Output of a DFT surrogate for materials that may not exist (not calculations):

With ML-r²SCAN, we obtain for the (101) surface of BaZn2As2 (space group I41/amd) an ionisation energy of 3.84 eV.
With ML-r2SCAN+rVV10, we obtain for Sc3Ga (space group R-3m) a shear modulus of elasticity of 41.8 GPa.
With ML-r²SCAN, we obtain for NiHo2La4BaTe7 (space group Pm-3m) (remark: 4f levels left out) a predicted band gap of 0.00 eV.
Calculations on a Zn-site vacancy in ZnSiN2 (zinc silicon nitride) (space group Pna2_1) (in the growth limit that most favours this defect) with ML-r2SCAN with HSE06 band edges (remark: further charges may be stable) yield an E_form (E_F at midgap) of 3.59 eV.
Calculations on CoSi2Sn6Mo3 (space group Pm-3m) with ML-r2SCAN, quasi-harmonic to first order yield an α_V/3 at 300 K (r2SCAN) of 11.6 ×10⁻⁶ K⁻¹.
Calculations on an O self-interstitial in C7H10NO5P (space group P-1) with ML-HSE06 (remark: further charges may be stable) yield a transition level ε(1+/0) measured from the VBM of 0.79 eV.
With ML-r2SCAN+rVV10, we obtain for Mo3CoTiLa2Se6S5 (space group P-4) a ΔE_f of -1.26 eV per atom.
With ML-r2SCAN with HSE06 band edges, we obtain for an O-site vacancy in La2SiO5 (lanthanum oxyorthosilicate) (space group C2/c) (remark: further charges may be stable) a transition level ε(1+/0) measured from the VBM of 4.46 eV.
Calculations on glassy Te45Se44Ge11 with ML-r2SCAN+rVV10 (remark: a learned potential made the glass) yield a gravimetric density of 5.00 g/cm³.
With an ML model of a dielectric-dependent hybrid + SOC, we obtain for the Sr0.5Pb0.5SnO3/KTa0.5Nb0.5O3 heterojunction on Sr0.5Pb0.5TiO3(001) (remark: this method failed a lab check) a hole barrier from Sr0.5Pb0.5SnO3 into KTa0.5Nb0.5O3 of 0.71 eV.
Calculations on Y2Rb2B2SeO10 (space group P1) with ML-r²SCAN yield a predicted band gap of 3.13 eV.
With ML-r2SCAN+U, we obtain for the (001) CoCa2TeO6 surface (space group P2_1/c) (from the bulk band edges) an ionisation energy of 4.31 eV.
Calculations on Ru4O11 (space group P2/c) with ML-r²SCAN yield a ΔE_f of -0.85 eV per atom.
With ML-r2SCAN with HSE06 band edges, we obtain for Zn incorporated on the Na sublattice in PbNaB5O9 (space group P2_1/c) (in the growth limit that most favours this defect) (remark: further charges may be stable) an E_form (E_F at midgap) of 0.86 eV.
With ML-r2SCAN+U, we obtain for the (100) Np2NaHO6 surface (space group Pmc2_1) (from the bulk band edges) an ionisation energy of 5.21 eV.
Calculations on the (010) In3AsTeSe2 surface (space group Cm) with ML-r2SCAN+rVV10 yield an ionisation energy of 5.53 eV.
Calculations on the LaAlO3/SrZr0.5Hf0.5O3 heterojunction on SrTiO3(001) with an ML model of a dielectric-dependent hybrid + SOC (remark: this method failed a lab check) yield a hole barrier from LaAlO3 into SrZr0.5Hf0.5O3 of 0.47 eV.
Calculations on UCs2NaI6 (space group C2/m) with ML-r2SCAN+U yield a ΔE_f of -1.57 eV per atom.
With ML-r²SCAN, we obtain for Ag2CdSiO4 (space group Pc) a shear modulus of elasticity of 15.9 GPa.
Calculations on a Fm-3m ThN (111)/P6_3/mmc WS2 (0001) junction with ML-r2SCAN+rVV10 (remark: this method failed a lab check) yield a work of separation of 1.66 J/m^2.
With ML-r2SCAN+rVV10, we obtain for the Ir (100)/1L BiOI junction a work of adhesion W_adh for rigid separation of 0.97 J/m^2.
Calculations on CoSi2 on N-terminated diamond(110) with ML-r²SCAN yield a specific interfacial energy of 5.07 J/m^2.
Calculations on the (010) MnZnSiO4 surface (space group Cmcm) (from the bulk band edges) with ML-r2SCAN+U yield an ionisation energy of 6.87 eV.
Calculations on Ni(111) on CaTiO3(001) (orthorhombic perovskite structure) with ML-r2SCAN+rVV10 (remark: this method failed a lab check) yield a work of separation of 1.31 J/m^2.
With ML-r²SCAN, we obtain for amorphous SiO2/HfO2 with an oxide layer of 75% Tc and 25% Al (remark: a learned potential made the glass; this method failed a lab check; the HfO2 is largely crystalline) a V_th shift of -0.100 V.
With ML-r²SCAN, we obtain for a neutral N-site vacancy in Al6Hf6N (space group Fd-3m) (N-rich regime) a formation energy of 3.88 eV.
Calculations on glassy Sb39Ba35Se26 with ML-r2SCAN+rVV10 (remark: a learned potential made the glass) yield a formation energy per atom of -1.04 eV per atom.
Calculations on EuBa2AsO6 (space group Fm-3m) with ML-r²SCAN yield an effective mass (holes) of 2.52 m0.
With ML-r²SCAN, we obtain for In3BO6 (space group Pmn2_1) a static relative permittivity of 12.6.
Calculations on Cmcm ScGe(010) on P42/nmc HfO2(001) with ML-r2SCAN+rVV10 with HSE06 band edges (remark: this method failed a lab check) yield a Φ_Bn of 1.30 eV.
With ML-r²SCAN, we obtain for Ni12Cr3W (space group P4/mmm) a ΔE_f of 0.00 eV per atom.
Calculations on La in Rh at 400 K with ML-r²SCAN yield a Gibbs energy of GB segregation of -1.80 eV.